Estimated by a model fitted to DFT

AgSbF6 (110) [Ia-3] covered by W (110) [Im-3m] by ML-r²SCAN+rVV10 (remark: this method failed a lab check: work of separation) => work per unit area to separate the interface into two free surfaces 2.82 J/m²
InGaZnO4 (11-20) [R3m] covered by ThSe2 (101) [Pnma] by ML-r²SCAN+rVV10 => work per unit area to separate the interface into two free surfaces 0.99 J/m²
Pnma BaCu2S2(001) on P-4m2 InGaSb2(100) [zincblende (110)] by ML-r²SCAN+rVV10 => work per unit area to separate the interface into two free surfaces 0.79 J/m²
C2/m CuAl(001) on Pnma FeB(001) by ML-r²SCAN+rVV10 => work per unit area to separate the interface into two free surfaces 3.23 J/m²